Product: ThN2C2
ML-estimated volume per atom: 16.0 Å³